Estimated by a model fitted to DFT

## YOF (R-3m), interstitial Se in the +2 charge state, rhombohedral
ML-r2SCAN results
activation energy for migration: 1.59 eV

## Nb, Cl_Nb–V_Nb complex, bcc
estimated r2SCAN results
hopping barrier for long-range diffusion: 1.13 eV

## zinc-blende GaP, mobile interstitial F [+1]
ML-predicted HSE06 results
diffusion barrier: 1.95 eV

## ZnTe (F-43m), Br migration by the vacancy mechanism, zinc-blende, on Te's site, paired with a vacancy of Te, charge +1
ML-r2SCAN results
kinetic barrier to long-range diffusion: 1.91 eV

## CdTe (cadmium telluride), vanadium diffusing interstitially, neutral
ML-estimated r²SCAN results
migration barrier: 0.73 eV

## TiO2 (P42/mnm), Fe(i) [+3], rutile
ML-estimated r2SCAN results
hopping barrier for long-range diffusion: 1.31 eV

## GeO2 (P42/mnm), interstitial palladium diffusion, rutile, charge +4
surrogate r2SCAN results
activation energy for migration: 1.84 eV

## SiC (F-43m), vanadium migration by the interstitial mechanism, 3C, charge +4
surrogate r²SCAN results
migration barrier: 2.88 eV

## zinc-blende ZnS, Cu interstitial, q = +2
surrogate r2SCAN results
hopping barrier for long-range diffusion: 0.45 eV

## Rh, P_Rh–V_Rh pair, fcc
surrogate r2SCAN results
energy barrier for diffusion (excluding formation): 1.19 eV

## rutile SnO2, Mo on interstitial sites, q = +2
surrogate r2SCAN results
migration barrier: 1.29 eV

## Cu, Cu-site Ba with an adjacent Cu vacancy, fcc
ML-predicted r2SCAN results
migration enthalpy: 1.56 eV

## ZnSe, vacancy-assisted Si on Zn sites (with V_Zn) in the -2 charge state, zinc-blende
surrogate HSE06 results
hopping barrier for long-range diffusion: 1.77 eV

## CoSi2 (Fm-3m), vacancy-assisted Ta on Si sites (with V_Si), fluorite-type
surrogate r2SCAN results
activation energy for migration: 2.13 eV

## monoclinic ZrO2, Ta in interstitial configuration in the 0 charge state
surrogate r2SCAN results
kinetic barrier to long-range diffusion: 2.62 eV

## C (Fd-3m), gallium migration by the interstitial mechanism, diamond-cubic, charge +3
ML-estimated r2SCAN results
migration barrier: 2.34 eV

## AlAs, He atom at an interstitial site in charge state 0, zinc-blende
ML-estimated r2SCAN results
activation energy for migration: 0.86 eV

## WSe2 (P63/mmc), Au migration by the interstitial mechanism, bulk 2H, charge -1
ML-predicted HSE06 results
rate-limiting migration barrier: 1.29 eV

## SiO2 (P3221), migration of interstitial S, α-quartz, charge +2
ML-r2SCAN results
hopping barrier for long-range diffusion: 0.91 eV

## Al2O3 (C2/m), Cu migration by the vacancy mechanism, θ-phase, on Al's site, paired with a vacancy of Al, charge -4
ML-predicted r2SCAN results
long-range migration barrier: 2.39 eV

## GaN, -1 state of vacancy-assisted As on N sites (with V_N), wurtzite
surrogate HSE06 results
hopping barrier for long-range diffusion: 4.51 eV

## SiGe (F-43m), mobile interstitial Mn in charge state +2, ordered zinc-blende
ML-predicted HSE06 results
migration barrier: 0.77 eV

## Si (Fd-3m), vacancy-mediated N_Si (V_Si partner), q = -2, diamond-cubic
surrogate r2SCAN results
migration barrier: 2.37 eV

## Sc2O3 (Ia-3), migration of interstitial Pd, bixbyite, charge +3
ML-estimated HSE06 results
migration enthalpy: 1.97 eV